Q: What does ML-r²SCAN give for La3WO6(BO3) (space group P1)?
A: The valence-band hole effective mass is 6 mₑ.

Task: estimate the ML-r²SCAN result for the KPO3(120) surface (space group Pbcm).
Answer: ionization energy 6.5 eV

Task: estimate the ML model of the study of a defect (r²SCAN+rVV10, against HSE06's band edges) result for Ag_i in SnIn5Sb3Te (space group P1) (remark: further charges may be stable).
Answer: defect formation energy E_f (EF at midgap, most favorable chemical potentials) 0.8 eV

Q: What does ML-r²SCAN with HSE06 band edges give for TiNi on diamond(110) (remark: this method failed a lab check)?
A: The electron Schottky barrier is 4.3 eV.

Q: What does ML-r²SCAN+rVV10 give for amorphous Hf77Sc14Ti9 oxide (remark: a learned potential made the glass)?
A: The formation energy per atom (E_form) is -3.7 eV/atom.

Task: estimate the ML-PBEsol+U result for double perovskite RuMgLa2O6.
Answer: static εr 23

Q: What does ML-DD-RSH-CAM give for Sc_Ga in GaSb (space group P63mc) (remark: further charges may be stable)?
A: The charge-state transition level (0/1-) referenced to the VBM is 0.9 eV.

Task: estimate the ML-HSE result for amorphous Ge22Te78 (remark: a learned potential made the glass).
Answer: predicted Eg excluding tail states 1.2 eV

Task: estimate the ML-r²SCAN with hybrid band edges result for amorphous Ge0.6Ca0.4O1.6 on monolayer WSe2 (remark: a learned potential made the glass; this method failed a lab check).
Answer: conduction band discontinuity (barrier for electrons) 0.9 eV

Q: What does ML-r²SCAN give for CuMgScS3 (space group P21/m)?
A: The electron band mass is 0.7 mₑ.

Task: estimate the ML-r²SCAN result for Hf4AuCu (space group P4/mmm).
Answer: ωp 3.4 eV

Task: estimate the ML-r²SCAN on a learned potential's paths result for migration of the Si interstitial in TiSi39C40 (space group Cm) (path: the easiest).
Answer: migration energy ΔEm 0.9 eV